Machine-learning estimates, not calculations

formula & theory & remark & work of separation [J/m²] \\
\hline
P4/nmm AgLaOS(102) covered by Pa$\bar{3}$ CuS$_{2}$(100) & ML-predicted r2SCAN+rVV10 & this method failed a lab check: work of separation & 0.76 \\
Cmcm ZrSi(001) covered by Pm$\bar{3}$m YAg(111) & ML-predicted r2SCAN+rVV10 & - & 2.24 \\
P6/mmm ThIr5(10-10) on I4/mmm Ca4As2O(101) & ML-predicted r2SCAN+rVV10 & this method failed a lab check: work of separation & 2.17 \\
P$\bar{3}$m1 Co$_{2}$AlSi$_{2}$(11$\bar{2}$0) covered by Pm$\bar{3}$m CoGa(110) & ML-predicted r2SCAN+rVV10 & - & 3.14 \\
R$\bar{3}$m RbHoO$_{2}$(10$\bar{1}$4) covered by I4/mcm Mo$_{5}$Si$_{3}$(110) & ML-predicted r2SCAN+rVV10 & this method failed a lab check: work of separation & 1.33 \\
Pm-3m CsHgF3(100) on Fm-3m SrSe(100) & ML-predicted r2SCAN+rVV10 & - & 1.41 \\
Im$\bar{3}$m V(110) covered by Pm$\bar{3}$m Fe$_{4}$N(111) & ML-predicted r2SCAN+rVV10 & - & 5.61 \\
Pm$\bar{3}$m LaCd(110) covered by Cmcm ScGe(010) & ML-predicted r2SCAN+rVV10 & - & 1.77 \\
Fd-3m ZrMo2(111) on P63/mmc Sc2O2S(0001) & ML-predicted r2SCAN+rVV10 & this method failed a lab check: work of separation & 1.63 \\
Pm-3m VIr3(100) on Pm-3m LiTl(100) & ML-predicted r2SCAN+rVV10 & - & 2.93 \\
Cmcm TiSi$_{2}$(021) covered by Fm$\bar{3}$m ZrB$_{12}$(110) & ML-predicted r2SCAN+rVV10 & - & 2.86 \\
Fm-3m VN(100) on P63mc ZnS(10-10) & ML-predicted r2SCAN+rVV10 & this method failed a lab check: work of separation & 0.6 \\
interface between CoAl(110) and NaTaO$_{3}$(010) & ML-predicted r2SCAN+rVV10 & this method failed a lab check: a work of adhesion's change between two substrates & 0.6 \\
F$\bar{4}$3m ZrCoBi(110) covered by F$\bar{4}$3m CuCl(110) & ML-predicted r2SCAN+rVV10 & - & 1.3 \\
P6$_{3}$/mmc Zr(0001) covered by Fm$\bar{3}$m Rh(111) & ML-predicted r2SCAN+rVV10 & - & 5.69 \\
P2$_{1}$/m V$_{2}$O$_{5}$(001) covered by R$\bar{3}$m HgIn(01$\bar{1}$2) & ML-predicted r2SCAN+rVV10 & this method failed a lab check: work of separation & 0.91 \\